Machine-learning estimates, not calculations

- hexagonal Sr(10-10)/monoclinic TaSe3(10-2): ML-estimated r2SCAN+rVV10 work of separation 2.03 J/m²
- hexagonal Zr(0001)/hexagonal LaZn5(0001): ML-estimated r2SCAN+rVV10 work of separation 3.81 J/m²
- rhombohedral PtTe(0001)/orthorhombic Sr2Sn(101): ML-estimated r2SCAN+rVV10 (remark: this method failed a lab check: work of separation) work of separation 1.32 J/m²
- ε-GaSe(0001)/scheelite CaWO4(112): ML-estimated r2SCAN+rVV10 work of separation 0.25 J/m²
- Heusler Co2MnSn(100)/β-TeO3(10-11): ML-estimated r2SCAN+rVV10 (remark: this method failed a lab check: work of separation) work of separation 4.45 J/m²
- C15 MgCu2(111)/fcc Rh(111): ML-estimated r2SCAN+rVV10 work of separation 4 J/m²
- CsCl-type YbPd(111)/hexagonal perovskite Ba5Ta4O15(0001): ML-estimated r2SCAN+rVV10 (remark: this method failed a lab check: work of separation) work of separation 1.25 J/m²
- tetragonal Pd4Se(001)/hexagonal TaSi2(10-11): ML-estimated r2SCAN+rVV10 work of separation 4.37 J/m²
- tetragonal FeNi(101)/zinc-blende ZnTe(111)A: ML-estimated r2SCAN+rVV10 (remark: this method failed a lab check: work of separation) work of separation 1.34 J/m²
- hexagonal Ta3AlC2(0001)/rhombohedral Y2C(10-14): ML-estimated r2SCAN+rVV10 work of separation 3.07 J/m²
- Cmcm SrSn(111) on Fm-3m HfC(100): ML-estimated r2SCAN+rVV10 work of separation 1.29 J/m²
- Fm-3m ScB12(110) on Pnma Pd3B(001): ML-estimated r2SCAN+rVV10 work of separation 3.42 J/m²
- hexagonal YB2(10-10)/cubic CeO2(110): ML-estimated r2SCAN+rVV10 (remark: this method failed a lab check: work of separation) work of separation 3.57 J/m²
- P63/mmc Mg(0001) on C2/m TaTe2(20-1): ML-estimated r2SCAN+rVV10 work of separation 0.74 J/m²
- Cmcm YGe(010) on P63/m Si3N4(10-10): ML-estimated r2SCAN+rVV10 (remark: this method failed a lab check: work of separation) work of separation 2.48 J/m²
- hexagonal Zr(0001)/zinc-blende AlSb(111)B: ML-estimated r2SCAN+rVV10 (remark: this method failed a lab check: work of separation) work of separation 2.91 J/m²
- fcc Cu(100)/cubic Bi4Si3O12(110): ML-estimated r2SCAN+rVV10 (remark: this method failed a lab check: work of separation) work of separation 0.91 J/m²
- Be(0001) deposited on TiO2(101) (anatase type): ML-estimated r2SCAN+rVV10 (remark: this method failed a lab check: a work of adhesion's change between two substrates) work of separation 0.9 J/m²
- tetragonal Nb5Se4(100)/cubic NbC(100): ML-estimated r2SCAN+rVV10 work of separation 0.62 J/m²
- Ni(111) on B-ended ReB2(0001) (rhenium diboride structure): ML-estimated r2SCAN+rVV10 (remark: this method has passed no lab check, and failed one on pairs that react) work of separation 4.19 J/m²
- tetragonal K2PtCl4(001)/rock-salt KI(100): ML-estimated r2SCAN+rVV10 work of separation 0.17 J/m²
- Co(0001) on NaCl(001) (rock salt structure): ML-estimated r2SCAN+rVV10 (remark: this method failed a lab check: a work of adhesion's change between two substrates) work of separation 0.49 J/m²
- CsCl-type ThTe(100)/hexagonal Co(10-11): ML-estimated r2SCAN+rVV10 work of separation 4.17 J/m²
- tetragonal TeO2(110)/trigonal ZrSe2(0001): ML-estimated r2SCAN+rVV10 work of separation 0.27 J/m²